# Neural-network predictions

Crystal, Symmetry, System, Functional, Remark, Result
a-Ga10Ge6Te64S20 (at.%), -, -, ML-r²SCAN with HSE06's shift, a learned potential made the glass; this method failed a lab check, predicted Tauc band gap 0.64 eV
V2PtC, R-3m, -, ML-DFT-r2SCAN, -, plasma frequency ω_p 5.29 eV
Ru5B16, Pmma, "B_Ru–Ru_B double antisite, charge: 0", ML-DFT-r2SCAN, -, site-exchange energy for two neighboring atoms 4.08 eV
a-(Al2O3)0.545(B2O3)0.273(SiO2)0.182, -, -, ML-r²SCAN with HSE06's shift, a learned potential made the glass; this method failed a lab check, predicted Tauc band gap 6.38 eV
Mg(0001) contact to monolayer α-In2Se3 (tetrahedral In down), -, -, ML-r²SCAN+rVV10 with HSE06 band edges, this method failed a lab check, Schottky barrier to the conduction band 0.07 eV
ordered ScP0.5As0.5, I-42d, As self-interstitial (As_i), ML-DFT-HSE06, further charges may be stable, acceptor ionization energy (-1/0) 0.61 eV
Bi2TeSe2, Pnma, -, ML-r²SCAN+D4, -, predicted band-gap energy 0.97 eV
"orthorhombic FeSe2(101)/monoclinic BiVO4(11-1) junction, fit 3", -, -, ML-r²SCAN+rVV10, this method failed a lab check, interfacial work of separation 0.43 J m⁻²
β-Ta2N(10-10)/orthorhombic CaTiO3(100) interface, -, -, ML-r²SCAN+rVV10 with HSE06 band edges, this method failed a lab check, Schottky barrier to the conduction band 0.19 eV
Lu4Al3Sn3Se9S6, P2_1/c, -, ML-r²SCAN+D4, -, modulus of rigidity (G) 19.5 GPa
B8SbAs5P2, Pm, "(210) surface, from the bulk band edges", ML-r²SCAN+rVV10, -, ionization potential 4.92 eV
Te2NiP, Amm2, -, ML-DFT-r2SCAN, -, plasma frequency ω_p 4.08 eV
Sc3SbC, Pm-3m, (110) surface, ML-DFT-PBEsol, -, work function φ 2.72 eV
Sc9CO8, I4/mmm, -, ML-DFT-r2SCAN, -, modulus of rigidity (G) 123 GPa
VReS4(013) slab, Pnma, -, ML-r²SCAN+rVV10, -, E_surf 0.64 J m⁻²
AlInBi2S6, P4_122, -, ML-DFT-r2SCAN, -, valence-band hole effective mass 1.14 m_0